# Machine-learning estimates for possibly hypothetical materials (not simulated directly)

ML-r2SCAN+rVV10 predicts that P63/mmc NbSe2(0001) on P-3m1 Sm2O2S(0001) (remark: this method failed a lab check) has a work of separation (WoS) of 0.45 J/m^2.

ML-r2SCAN+rVV10 gives WSe2 (0001) [P6_3/mmc] covered by ThSe2 (001) [Pnma] (remark: this method failed a lab check) a work of separation (WoS) of 0.35 J/m^2.